Estimated by a model fitted to DFT

At the surrogate HSE level, the complex formed by substitutional Re on the Al site and substitutional Sr on the Al site (Re_Al–Sr_Al) in cubic aluminium arsenide shows a binding energy (positive if they attract) (Fermi level at mid-gap) of 0.49 eV.
At the ML-HSE level, Al on Si's site next to interstitial N in alpha-quartz SiO2 in P3221 shows a binding energy (positive if they attract) (between neutral defects) of 3.07 eV.
At the ML-estimated HSE level, the complex formed by substitutional Be on the Ga site and the C interstitial (Be_Ga–C_i) in beta-gallium sesquioxide shows a binding energy (positive if they attract) (Be_Ga(-1) + C_i(0) → Be_Ga–C_i(-1)) of 0.6 eV.
At the estimated HSE level, the complex formed by substitutional Nb on the B site and a B vacancy defect (Nb_B–v_B) in boron nitride in F-43m, No. 216 shows a binding energy (positive if they attract) (Nb_B(0) + v_B(-3) → Nb_B–v_B(-3)) of 1.94 eV.
According to surrogate HSE, the complex formed by substitutional Ba on the Hf site and the Co interstitial (Ba_Hf–Co_i) in monoclinic hafnium(IV) oxide has a binding energy (positive if they attract) (Ba_Hf(-2) + Co_i(0) → Ba_Hf–Co_i(-2)) of 0.42 eV.
At the estimated HSE level, the complex formed by substitutional Ge on the Al site and substitutional Nb on the Al site (Ge_Al–Nb_Al) in wurtzite aluminium nitride shows a binding energy (positive if they attract) (Ge_Al(-1) + Nb_Al(-1) → Ge_Al–Nb_Al(-2)) of 0.88 eV.
According to ML-predicted HSE, the complex formed by substitutional Hf on the Ga site and substitutional Y on the Ga site (Hf_Ga–Y_Ga) in wurtzite gallium mononitride in P63mc, No. 186 has a binding energy (positive if they attract) (Fermi level at the conduction band's bottom) of 0.07 eV.
According to ML-predicted HSE, Al on O's site next to Cd on Al's site in alpha-Al2O3 in R-3c has a binding energy (positive if they attract) (Al_O(-1) + Cd_Al(-1) → Al_O–Cd_Al(-2)) of -0.03 eV.
At the ML-predicted HSE level, the complex formed by substitutional La on the Zn site and a Se vacancy defect (La_Zn–v_Se) in zinc-blende ZnSe in F-43m, No. 216 shows a binding energy (positive if they attract) (La_Zn(+1) + v_Se(-2) → La_Zn–v_Se(-1)) of 1.83 eV.
According to ML-estimated HSE, the complex formed by a substitutional Ti impurity and the K interstitial (Ti_C–K_i) in cubic diamond (carbon) has a binding energy (positive if they attract) (Ti_C(0) + K_i(+1) → Ti_C–K_i(+1)) of 0.54 eV.
At the estimated HSE level, the complex formed by substitutional Nb on the Si site and the N interstitial (Nb_Si–N_i) in zirconium(IV) silicate in I41/amd, No. 141 shows a binding energy (positive if they attract) (Nb_Si(+1) + N_i(+3) → Nb_Si–N_i(+4)) of -0.78 eV.
At the estimated HSE level, Au on Si's site next to Na on C's site in 4H-SiC in P63mc shows a binding energy (positive if they attract) (Au_Si(-1) + Na_C(0) → Au_Si–Na_C(-1)) of 2.74 eV.
According to surrogate HSE, the complex formed by a Ti vacancy defect and the Cr interstitial (v_Ti–Cr_i) in rutile titanium(IV) oxide has a binding energy (positive if they attract) (v_Ti(-4) + Cr_i(+3) → v_Ti–Cr_i(-1)) of 2.08 eV.
At the ML-estimated HSE level, the complex formed by substitutional As on the O site and substitutional Y on the Mg site (As_O–Y_Mg) in rock-salt magnesium monoxide shows a binding energy (positive if they attract) (As_O(+4) + Y_Mg(+1) → As_O–Y_Mg(+5)) of -1.37 eV.
According to ML-predicted HSE, the complex formed by substitutional B on the La site and substitutional Ga on the La site (B_La–Ga_La) in rhombohedral lanthanum aluminium oxide has a binding energy (positive if they attract) (B_La(+2) + Ga_La(+1) → B_La–Ga_La(+3)) of 0.69 eV.
According to estimated HSE, the complex formed by substitutional Br on the S site and a Mo vacancy defect (Br_S–v_Mo) in 2H-moly disulfide in P63/mmc, No. 194 has a binding energy (positive if they attract) (Br_S(+1) + v_Mo(-2) → Br_S–v_Mo(-1)) of 1.61 eV.
According to ML-estimated HSE, the complex formed by substitutional N on the O site and the Fe interstitial (N_O–Fe_i) in wurtzite beryllium monoxide has a binding energy (positive if they attract) (between neutral defects) of 4.49 eV.
At the ML-HSE level, the complex formed by substitutional Cu on the Ca site and the O interstitial (Cu_Ca–O_i) in fluorite calcium difluoride shows a binding energy (positive if they attract) (Cu_Ca(+1) + O_i(0) → Cu_Ca–O_i(+1)) of 0.95 eV.
At the ML-estimated HSE level, the complex formed by substitutional Re on the Zr site and substitutional S on the O site (Re_Zr–S_O) in ordered Hf0.5Zr0.5O2 in Pc, No. 7 (ordered alloy structure) shows a binding energy (positive if they attract) (Re_Zr(+3) + S_O(+4) → Re_Zr–S_O(+7)) of -1.13 eV.
According to ML-estimated HSE, the complex formed by substitutional C on the Ti site and substitutional Mn on the Ti site (C_Ti–Mn_Ti) in antiferrodistortive strontium titanium trioxide has a binding energy (positive if they attract) (between neutral defects) of 0.1 eV.
At the ML-predicted HSE level, the complex formed by a substitutional Sc impurity and the Co interstitial (Sc_Si–Co_i) in c-elemental silicon shows a binding energy (positive if they attract) (Sc_Si(0) + Co_i(+1) → Sc_Si–Co_i(+1)) of 0.66 eV.
At the ML-estimated HSE level, F on O's site next to Ga on O's site in Si2N2O in Cmc21 shows a binding energy (positive if they attract) (F_O(+1) + Ga_O(+3) → F_O–Ga_O(+4)) of -1.19 eV.
At the ML-predicted HSE level, the complex formed by substitutional P on the Zn site and substitutional Sn on the Zn site (P_Zn–Sn_Zn) in zinc-blende ZnTe shows a binding energy (positive if they attract) (P_Zn(-1) + Sn_Zn(0) → P_Zn–Sn_Zn(-1)) of 0.3 eV.
According to surrogate HSE, the complex formed by substitutional C on the Si site and substitutional Pd on the Ge site (C_Si–Pd_Ge) in zinc-blende Si0.5Ge0.5 (ordered alloy structure) has a binding energy (positive if they attract) (between neutral defects) of 0.46 eV.
At the ML-predicted HSE level, the complex formed by the Cr interstitial and an O interstitial (Cr_i–O_i) in cubic ceric oxide shows a binding energy (positive if they attract) (between neutral defects) of 1.89 eV.
According to ML-estimated HSE, the complex formed by a substitutional Zn impurity and the Co interstitial (Zn_Ge–Co_i) in germanium-I has a binding energy (positive if they attract) (Zn_Ge(-2) + Co_i(+1) → Zn_Ge–Co_i(-1)) of 0.77 eV.
At the surrogate HSE level, the complex formed by substitutional As on the Zn site and substitutional Cu on the Zn site (As_Zn–Cu_Zn) in wurtzite zinc monoxide in P63mc, No. 186 shows a binding energy (positive if they attract) (Fermi level at the conduction band's bottom) of 0.59 eV.
According to ML-HSE, Ge on Zr's site next to Na on Zr's site in monoclinic ZrO2 in P21/c has a binding energy (positive if they attract) (between neutral defects) of 1.47 eV.
According to estimated HSE, Sb on Sn's site next to Sc on Sn's site in rutile SnO2 in P42/mnm has a binding energy (positive if they attract) (Fermi level at the conduction band's bottom) of 0.56 eV.
According to surrogate HSE, the complex formed by substitutional Mg on the In site and the Na interstitial (Mg_In–Na_i) in bixbyite diindium trioxide in Ia-3, No. 206 has a binding energy (positive if they attract) (Mg_In(0) + Na_i(+1) → Mg_In–Na_i(+1)) of 0.26 eV.
At the ML-HSE level, the complex formed by substitutional Al on the In site and substitutional N on the P site (Al_In–N_P) in cubic indium monophosphide in F-43m, No. 216 shows a binding energy (positive if they attract) (Al_In(0) + N_P(0) → Al_In–N_P(0)) of 0 eV.
According to surrogate HSE, a vacancy of Y next to interstitial K in cubic Y2O3 in Ia-3 has a binding energy (positive if they attract) (v_Y(-3) + K_i(+1) → v_Y–K_i(-2)) of 2.32 eV.